Learned estimates of DFT results for possibly hypothetical materials:

We ran ML-r2SCAN+rVV10 on P63mc AlN(10-10) on Fd-3m Si(100), fit 3 (remark: this method failed a lab check) and found that its interface separation energy is 2.12 J m⁻². We ran ML-r2SCAN with HSE06 band edges on Ta2Se on N-terminated diamond(001) (remark: this method failed a lab check) and found that its electron Schottky barrier is 3.26 eV. When amorphous Zr0.6Al0.4O1.8 on monolayer WS2 is calculated with ML-r2SCAN with hybrid band edges (remark: a learned potential made the glass; this method failed a lab check), the ΔEc (barrier for electrons) is 1.64 eV. When Al(Mg) in LiMgVO4 (space group Pnma, no. 62) is calculated with ML-r2SCAN with HSE06 band edges (remark: further charges may be stable), the (+/0) defect level above the top of the valence band is 4.05 eV. When HfRhBi (space group Pnma, no. 62) is calculated with ML-r2SCAN+rVV10, the modulus of elasticity in shear is 34.8 GPa. When H(i) in zinc pyrovanadate (space group C2/c, no. 15) is calculated with ML-r2SCAN with HSE06 band edges (remark: further charges may be stable), the (+/0) defect level above the top of the valence band is 2.70 eV. We ran ML-r2SCAN+U on Cu2Ta2S7 (space group C2/c) and found that its estimated bandgap energy is 0.75 eV. When the (010) face of La3Nb8O24 (space group C2/m, no. 12) is calculated with ML-r²SCAN, the surface formation energy is 1.02 J m⁻². We ran ML-r2SCAN+rVV10 with HSE06 band edges on P(Al) in GaAl2P3 (space group Cc, no. 9) (in the growth that favours it most) (remark: further charges may be stable) and found that its energy of defect formation with the Fermi level at the gap centre is 1.68 eV. When ZnSnBi6Pd6O22 (space group I-4) is calculated with ML-r²SCAN, the enthalpy of formation is -1.00 eV per atom. We ran ML-r2SCAN+rVV10 on glassy 36Y2O3–36K2O–28B2O3 (mol%) (remark: a learned potential made the glass) and found that its tensile modulus is 49.5 GPa. When HfMo2(100)/CdO(100) is calculated with ML-r2SCAN+rVV10 with HSE06 band edges (remark: this method failed a lab check), the electron Schottky barrier is -1.02 eV. We ran ML-r²SCAN on indium in platinum at 800 K and found that its free energy change per solute atom on segregation from the bulk to grain boundaries is -0.16 eV. When CuAl2AsO4 (space group P1, no. 1) is calculated with ML-HSE, the estimated bandgap energy is 1.52 eV. We ran an ML model of a learned potential on glassy Ge35Se65 and found that its ρ is 4.05 g/cm3. We ran ML-r2SCAN with HSE06's shift on glassy Sb70S30 (remark: a learned potential made the glass; this method failed a lab check) and found that its estimated Tauc-plot optical bandgap is 0.40 eV. We ran ML-DD-RSH-CAM on N on O's site in Cs2CeAs2O6 (space group C2/m) (remark: further charges may be stable) and found that its (+/0) defect level above the top of the valence band is 1.66 eV. When ScNi2Ga on InAlAs2(110) is calculated with ML-r²SCAN, the interfacial energy per unit area (γ_int) is 0.13 J m⁻². When the amorphous HfO2/crystalline Ta3HfC4 interface is calculated with ML-r²SCAN (remark: a learned potential made the glass; this method failed a lab check), the effective gate work function φm,eff is 3.88 eV. We ran ML-r2SCAN+rVV10 on Li4H8F4MoN2O4Cd (space group P3121, no. 152) and found that its hole eff. mass is 11.8 m₀. When amorphous Sn56Ga25Si13Hf6 oxide is calculated with ML-r2SCAN with HSE06's shift (remark: a learned potential made the glass; this method failed a lab check), the estimated Tauc-plot optical bandgap is 2.87 eV. We ran ML-r2SCAN+rVV10 on the (0001) face of Sc4PbN3 (space group P63/mmc, no. 194) and found that its E_vac − EF is 4.74 eV. We ran ML-r²SCAN on NaLiTaVTe2Se2 (space group Pnnm, no. 58) and found that its K0 is 51.5 GPa. When PdAs2(100) grown on Rb2O(111) is calculated with ML-r2SCAN+rVV10 (remark: this method failed a lab check), the interface separation energy is 0.56 J m⁻².